Surrogate-model predictions

When a Mo_Hf-V_O pair in monoclinic hafnium dioxide (P2_1/c, #14) is calculated with ML-predicted DFT-HSE06, the binding energy (positive if they attract) (Fermi level at mid-gap) is -0.14 eV.
When a Lu_Si-Cr_i pair in 4H-carborundum (P6_3mc, #186) is calculated with ML-estimated DFT-HSE06, the binding energy (positive if they attract) (Fermi level at mid-gap) is 1.17 eV.